Hf2N2S (P-3m1), interstitial N by ML-DFT-HSE06 (remark: further charges may be stable) -> transition level above valence band (0/-1) 0.45 eV
Co4 Mg1 W2 (I4/mmm, no. 139) by ML-DFT-PBEsol -> shear modulus 98 GPa
ZnIn2TiO6 (R3), O migration by the vacancy mechanism, charge: -2, path: the easiest by ML-HSE06 on a learned potential's paths -> migration barrier 0.90 eV
N1 O3 P1 Sr2 (Pnma, no. 62), Li_Sr, in the growth that favours it most by ML-r²SCAN with HSE06 band edges (remark: further charges may be stable) -> formation energy with Fermi level in mid gap 1.05 eV